Estimated by a model fitted to DFT

| crystal | symmetry | system | method | result |
|---|---|---|---|---|
| diamond cubic Si | Fd-3m, cubic | sodium interstitial adjacent to a lithium interstitial | surrogate hybrid DFT (HSE06) | pairing energy (Li<sub>i</sub><sup>•</sup> + Na<sub>i</sub><sup>•</sup> → (Li<sub>i</sub>–Na<sub>i</sub>)<sup>••</sup>, positive means attraction) -0.33 eV |
| bixbyite In<sub>2</sub>O<sub>3</sub> | - | sodium interstitial adjacent to yttrium substituting for indium | ML-hybrid DFT (HSE06) | pairing energy (Y<sub>In</sub><sup>×</sup> + Na<sub>i</sub><sup>•</sup> → (Y<sub>In</sub>–Na<sub>i</sub>)<sup>•</sup>, positive means attraction) 0.02 eV |
| α-quartz SiO<sub>2</sub> | - | vanadium interstitial adjacent to hafnium substituting for silicon | surrogate hybrid DFT (HSE06) | pairing energy (neutral defects, positive means attraction) 0.62 eV |
| m-HfO<sub>2</sub> | - | manganese interstitial adjacent to lanthanum substituting for hafnium | surrogate hybrid DFT (HSE06) | pairing energy (La<sub>Hf</sub>′ + Mn<sub>i</sub>′ → (La<sub>Hf</sub>–Mn<sub>i</sub>)′′, positive means attraction) 0.09 eV |
| MgO | Fm-3m, cubic | fluorine interstitial adjacent to lithium substituting for magnesium | ML-estimated hybrid DFT (HSE06) | pairing energy (n-type limit, E<sub>F</sub> = E<sub>c</sub>, positive means attraction) -0.2 eV |
| antiferrodistortive TiSrO<sub>3</sub> | - | lithium substituting for strontium adjacent to arsenic substituting for oxygen | estimated hybrid DFT (HSE06) | pairing energy (As<sub>O</sub><sup>•</sup> + Li<sub>Sr</sub>′ → (As<sub>O</sub>–Li<sub>Sr</sub>)<sup>×</sup>, positive means attraction) 0.88 eV |
| c-BN | - | fluorine interstitial adjacent to a copper interstitial | estimated hybrid DFT (HSE06) | pairing energy (Cu<sub>i</sub>′ + F<sub>i</sub>′ → (Cu<sub>i</sub>–F<sub>i</sub>)′′, positive means attraction) 0.23 eV |
| β-Si<sub>3</sub>N<sub>4</sub> | - | manganese interstitial adjacent to sulfur substituting for nitrogen | ML-hybrid DFT (HSE06) | pairing energy (S<sub>N</sub><sup>•</sup> + Mn<sub>i</sub><sup>×</sup> → (S<sub>N</sub>–Mn<sub>i</sub>)<sup>•</sup>, positive means attraction) 0.33 eV |
| zinc-blende ZnS | - | carbon interstitial adjacent to lanthanum substituting for zinc | ML-hybrid DFT (HSE06) | pairing energy (La<sub>Zn</sub><sup>•</sup> + C<sub>i</sub><sup>•</sup> → (La<sub>Zn</sub>–C<sub>i</sub>)<sup>••</sup>, positive means attraction) -0.06 eV |
| monoclinic ZrO2 | P21/c | Ca on Zr's site next to interstitial Mn | ML-predicted hybrid DFT (HSE06) | pairing energy (Ca<sub>Zr</sub><sup>×</sup> + Mn<sub>i</sub><sup>•••</sup> → (Ca<sub>Zr</sub>–Mn<sub>i</sub>)<sup>•••</sup>, positive means attraction) 1.31 eV |
| hexagonal GaN | - | manganese substituting for gallium adjacent to barium substituting for gallium | surrogate hybrid DFT (HSE06) | pairing energy (E<sub>F</sub> = E<sub>v</sub> + E<sub>g</sub>/2, positive means attraction) 0.57 eV |
| zinc-blende GaP | F-43m, cubic | oxygen substituting for phosphorus adjacent to niobium substituting for gallium | estimated hybrid DFT (HSE06) | pairing energy (p-type limit, E<sub>F</sub> = E<sub>v</sub>, positive means attraction) -0.51 eV |
| C | Fd-3m, cubic | native carbon interstitial adjacent to substitutional tellurium | estimated hybrid DFT (HSE06) | pairing energy (p-type limit, E<sub>F</sub> = E<sub>v</sub>, positive means attraction) 0.5 eV |
| 4H-SiC | P63mc | B on Si's site next to O on Si's site | surrogate hybrid DFT (HSE06) | pairing energy (B<sub>Si</sub>′ + O<sub>Si</sub><sup>•</sup> → (B<sub>Si</sub>–O<sub>Si</sub>)<sup>×</sup>, positive means attraction) 0.98 eV |
| InGaZnO4 | P2/m | Ag on Ga's site next to Zn on Ga's site, an ordered alloy | ML-hybrid DFT (HSE06) | pairing energy (Ag<sub>Ga</sub><sup>•</sup> + Zn<sub>Ga</sub><sup>×</sup> → (Ag<sub>Ga</sub>–Zn<sub>Ga</sub>)<sup>•</sup>, positive means attraction) 0.32 eV |
| ZrSiO<sub>4</sub> | I4<sub>1</sub>/amd, tetragonal | tungsten substituting for silicon adjacent to lanthanum substituting for zirconium | ML-estimated hybrid DFT (HSE06) | pairing energy (neutral defects, positive means attraction) 4.23 eV |
| wurtzite BeO | P63mc | Ti on Be's site next to a vacancy of Be | ML-hybrid DFT (HSE06) | pairing energy (Ti<sub>Be</sub><sup>••</sup> + Vac<sub>Be</sub><sup>×</sup> → (Ti<sub>Be</sub>–Vac<sub>Be</sub>)<sup>••</sup>, positive means attraction) 0.68 eV |
| θ-Al2O3 | C2/m | Se on O's site next to interstitial H | surrogate hybrid DFT (HSE06) | pairing energy (Se<sub>O</sub><sup>×</sup> + H<sub>i</sub><sup>•</sup> → (Se<sub>O</sub>–H<sub>i</sub>)<sup>•</sup>, positive means attraction) 0.32 eV |
| zinc-blende SiGe | - | tin substituting for germanium adjacent to gold substituting for germanium, chemically ordered alloy | surrogate hybrid DFT (HSE06) | pairing energy (Au<sub>Ge</sub>′ + Sn<sub>Ge</sub><sup>×</sup> → (Au<sub>Ge</sub>–Sn<sub>Ge</sub>)′, positive means attraction) 0.15 eV |
| 2H-AlN | - | aluminum vacancy defect adjacent to niobium substituting for aluminum | ML-estimated hybrid DFT (HSE06) | pairing energy (Nb<sub>Al</sub><sup>×</sup> + Vac<sub>Al</sub>′′′ → (Nb<sub>Al</sub>–Vac<sub>Al</sub>)′′′, positive means attraction) 0.73 eV |
| ZB InP | - | antimony substituting for indium adjacent to silver substituting for indium | ML-estimated hybrid DFT (HSE06) | pairing energy (n-type limit, E<sub>F</sub> = E<sub>c</sub>, positive means attraction) 0.66 eV |
| zinc-blende GaAs | F-43m, cubic | indium substituting for gallium adjacent to cadmium substituting for gallium | ML-hybrid DFT (HSE06) | pairing energy (p-type limit, E<sub>F</sub> = E<sub>v</sub>, positive means attraction) -0.03 eV |
| cubic AlAs | - | iron substituting for aluminum adjacent to barium substituting for aluminum | ML-estimated hybrid DFT (HSE06) | pairing energy (neutral defects, positive means attraction) 0.39 eV |
| α-SnO | - | yttrium substituting for tin adjacent to boron substituting for tin | ML-estimated hybrid DFT (HSE06) | pairing energy (B<sub>Sn</sub><sup>•</sup> + Y<sub>Sn</sub><sup>•</sup> → (B<sub>Sn</sub>–Y<sub>Sn</sub>)<sup>••</sup>, positive means attraction) 0.18 eV |
| β-Ga<sub>2</sub>O<sub>3</sub> | C2/m, monoclinic | iron substituting for gallium adjacent to arsenic substituting for oxygen | surrogate hybrid DFT (HSE06) | pairing energy (As<sub>O</sub><sup>•••••</sup> + Fe<sub>Ga</sub><sup>•</sup> → (As<sub>O</sub>–Fe<sub>Ga</sub>)<sup>••••••</sup>, positive means attraction) 0.19 eV |
| CaF<sub>2</sub> | Fm-3m, cubic | oxygen interstitial adjacent to carbon substituting for calcium | ML-estimated hybrid DFT (HSE06) | pairing energy (neutral defects, positive means attraction) 5.47 eV |
| 2H-MoS<sub>2</sub> | P6<sub>3</sub>/mmc, hexagonal | nickel interstitial adjacent to chlorine substituting for sulfur | ML-estimated hybrid DFT (HSE06) | pairing energy (Cl<sub>S</sub><sup>×</sup> + Ni<sub>i</sub><sup>×</sup> → (Cl<sub>S</sub>–Ni<sub>i</sub>)<sup>×</sup>, positive means attraction) 0.09 eV |
| ZrHfO<sub>4</sub> | Pc, monoclinic | strontium substituting for hafnium adjacent to germanium substituting for hafnium, chemically ordered alloy | estimated hybrid DFT (HSE06) | pairing energy (Ge<sub>Hf</sub><sup>×</sup> + Sr<sub>Hf</sub><sup>×</sup> → (Ge<sub>Hf</sub>–Sr<sub>Hf</sub>)<sup>×</sup>, positive means attraction) 1.09 eV |
| rutile GeO2 | P42/mnm | Cd on Ge's site next to Cu on Ge's site | ML-estimated hybrid DFT (HSE06) | pairing energy (neutral defects, positive means attraction) 0.91 eV |
| A-La<sub>2</sub>O<sub>3</sub> | - | tantalum substituting for lanthanum adjacent to aluminum substituting for lanthanum | estimated hybrid DFT (HSE06) | pairing energy (Al<sub>La</sub><sup>×</sup> + Ta<sub>La</sub><sup>×</sup> → (Al<sub>La</sub>–Ta<sub>La</sub>)<sup>×</sup>, positive means attraction) 0.33 eV |
| anatase (TiO<sub>2</sub>) | - | fluorine interstitial adjacent to iodine substituting for oxygen | surrogate hybrid DFT (HSE06) | pairing energy (Fermi level at the host's own trapped hole's level, positive means attraction) 0.39 eV |
| cubic Y<sub>2</sub>O<sub>3</sub> | - | manganese interstitial adjacent to tantalum substituting for yttrium | ML-hybrid DFT (HSE06) | pairing energy (Ta<sub>Y</sub><sup>••</sup> + Mn<sub>i</sub><sup>••</sup> → (Ta<sub>Y</sub>–Mn<sub>i</sub>)<sup>••••</sup>, positive means attraction) -0.82 eV |